Machine-learning estimates, not calculations

ML-predicted r2SCAN+rVV10 predicts that Mg2Sn(111) grown on GaAs(111)A has an interface separation energy of 1.08 J/m^2.
ML-predicted r2SCAN+rVV10 gives CaTi2O4(010) grown on As2Te3(100) (remark: this method failed a lab check: work of separation) an interface separation energy of 1.17 J/m^2.
ML-predicted r2SCAN+rVV10 predicts that Sc2C(01-11) grown on SrY2O4(001) (remark: this method failed a lab check: work of separation) has an interface separation energy of 1.48 J/m^2.
ML-predicted r2SCAN+rVV10 gives MgWO4(11-1) grown on ZnF2(101) an interface separation energy of 0.7 J/m^2.
ML-predicted r2SCAN+rVV10 predicts that LaRu2(100) grown on Ar(100) (remark: this method failed a lab check: work of separation) has an interface separation energy of 0.21 J/m^2.
ML-predicted r2SCAN+rVV10 predicts that Mo2B(001) grown on ZrOS(100) (remark: this method failed a lab check: work of separation) has an interface separation energy of 3.13 J/m^2.
ML-predicted r2SCAN+rVV10 predicts that BaMoO3(100) grown on V(100) has an interface separation energy of 3.95 J/m^2.
ML-predicted r2SCAN+rVV10 gives Fm-3m Co2MnAl(111) on P-3m1 MgCl2(0001) (remark: this method failed a lab check: work of separation) an interface separation energy of 0.31 J/m^2.
ML-predicted r2SCAN+rVV10 predicts that fcc Co(111) grown on Ti3AlC2(0001) has an interface separation energy of 4.85 J/m^2.
ML-predicted r2SCAN+rVV10 predicts that Ta2C(0001) grown on Ta6S(10-1) has an interface separation energy of 4.45 J/m^2.
ML-predicted r2SCAN+rVV10 predicts that MgB2(10-11) grown on BaWO4(101) (remark: this method failed a lab check: work of separation) has an interface separation energy of 0.56 J/m^2.
ML-predicted r2SCAN+rVV10 predicts that NbRh3(100) grown on HfGeO4(001) (remark: this method failed a lab check: work of separation) has an interface separation energy of 2.11 J/m^2.